Surrogate-model predictions

Task: estimate the ML-predicted r²SCAN+rVV10 result for AlSb(110) (F-43m) on a Na3PaF8(110) (I4/mmm) substrate.
Answer: work per unit area to separate the interface into two free surfaces 0.61 J/m2

Q: What does ML-predicted r²SCAN+rVV10 give for V3S(101) (I-42m) on a NaRhO2(0001) (R-3m) substrate (remark: this method failed a lab check: work of separation)?
A: The work per unit area to separate the interface into two free surfaces is 0.78 J/m2.

Q: What does ML-predicted r²SCAN+rVV10 give for ThNi2(0001) (P6/mmm) on a TiO2(110) (P42/mnm) substrate (remark: this method failed a lab check: work of separation)?
A: The work per unit area to separate the interface into two free surfaces is 2.42 J/m2.

Q: What does ML-predicted r²SCAN+rVV10 give for a film of Pb(001) on Ni2Si(210) (remark: this method has passed no lab check, and failed one on pairs that react)?
A: The reversible work per unit area to separate the interface into two free surfaces is 1.68 J/m2.

Q: What does ML-predicted r²SCAN+rVV10 give for ZrOS(100) (P213) on a SrBi2Ta2O9(100) (Cmc21) substrate?
A: The work per unit area to separate the interface into two free surfaces is 2.23 J/m2.

Task: estimate the ML-predicted r²SCAN+rVV10 result for Ni(111) on Mo-ended Mo3Si(001) (A15 structure) (remark: this method has passed no lab check, and failed one on pairs that react).
Answer: reversible work per unit area to separate the interface into two free surfaces 3.89 J/m2

Task: estimate the ML-predicted r²SCAN+rVV10 result for TaC(100) (Fm-3m) on a HgIn(10-14) (R-3m) substrate.
Answer: work per unit area to separate the interface into two free surfaces 1.19 J/m2

Q: What does ML-predicted r²SCAN+rVV10 give for ScNiBi(110) (F-43m) on an AgGaTe2(110) (I-42d) substrate?
A: The work per unit area to separate the interface into two free surfaces is 1.62 J/m2.

Task: estimate the ML-predicted r²SCAN+rVV10 result for Nb(100) (Im-3m) on a Mg2PN3(100) (Cmc21) substrate (remark: this method failed a lab check: work of separation).
Answer: work per unit area to separate the interface into two free surfaces 1.87 J/m2

Q: What does ML-predicted r²SCAN+rVV10 give for CuAu(101) (P4/mmm) on a Mo3B2(110) (P4/mbm) substrate?
A: The work per unit area to separate the interface into two free surfaces is 3.8 J/m2.

Q: What does ML-predicted r²SCAN+rVV10 give for TaSi2(0001) (P6422) on a Mo5Si3(110) (I4/mcm) substrate?
A: The work per unit area to separate the interface into two free surfaces is 4.48 J/m2.

Q: What does ML-predicted r²SCAN+rVV10 give for ScRh3(100) (Pm-3m) on a Zn(0001) (P63/mmc) substrate?
A: The work per unit area to separate the interface into two free surfaces is 3.68 J/m2.

Task: estimate the ML-predicted r²SCAN+rVV10 result for a film of Al(111) on tetragonal zirconia-structured ZrO2(001) (remark: this method failed a lab check: a work of adhesion's change between two substrates).
Answer: reversible work per unit area to separate the interface into two free surfaces 1.27 J/m2

Q: What does ML-predicted r²SCAN+rVV10 give for WN(10-10) (P-6m2) on a NbAu2(10-10) (P6/mmm) substrate?
A: The work per unit area to separate the interface into two free surfaces is 3.63 J/m2.

Task: estimate the ML-predicted r²SCAN+rVV10 result for a film of Ce(111) on WB(112) (remark: this method has passed no lab check, and failed one on pairs that react).
Answer: reversible work per unit area to separate the interface into two free surfaces 3.49 J/m2

Task: estimate the ML-predicted r²SCAN+rVV10 result for CaSnO3(001) (Pnma) on a RbCaF3(110) (Pm-3m) substrate.
Answer: work per unit area to separate the interface into two free surfaces 1.14 J/m2

Task: estimate the ML-predicted r²SCAN+rVV10 result for Cu(110) (Fm-3m) on a KErTe2(10-14) (R-3m) substrate (remark: this method failed a lab check: work of separation).
Answer: work per unit area to separate the interface into two free surfaces 1.19 J/m2

Q: What does ML-predicted r²SCAN+rVV10 give for a film of CuZn(110) on TiB(101) (remark: this method has passed no lab check, and failed one on pairs that react)?
A: The reversible work per unit area to separate the interface into two free surfaces is 3.02 J/m2.

Task: estimate the ML-predicted r²SCAN+rVV10 result for CdSnP2(110) (I-42d) on a Cu2ZnSiTe4(110) (I-42m) substrate.
Answer: work per unit area to separate the interface into two free surfaces 0.86 J/m2

Q: What does ML-predicted r²SCAN+rVV10 give for Cu3Au(111) (Pm-3m) on a Nb(111) (Im-3m) substrate?
A: The work per unit area to separate the interface into two free surfaces is 3.27 J/m2.

Q: What does ML-predicted r²SCAN+rVV10 give for Pm-3n Nb3Sn(111) on P-3m1 HfSe2(0001) (remark: this method failed a lab check: work of separation)?
A: The work per unit area to separate the interface into two free surfaces is 1.37 J/m2.

Q: What does ML-predicted r²SCAN+rVV10 give for Ta2GaC(0001) (P63/mmc) on a Hf(0001) (P63/mmc) substrate?
A: The work per unit area to separate the interface into two free surfaces is 5.22 J/m2.

Task: estimate the ML-predicted r²SCAN+rVV10 result for a film of Ag(001) on tetragonal zirconia-structured HfO2(101) (remark: this method failed a lab check: a work of adhesion's change between two substrates).
Answer: reversible work per unit area to separate the interface into two free surfaces 0.76 J/m2

Task: estimate the ML-predicted r²SCAN+rVV10 result for BaMoO4(101) (I41/a) on a KPrO2(0001) (R-3m) substrate.
Answer: work per unit area to separate the interface into two free surfaces 0.74 J/m2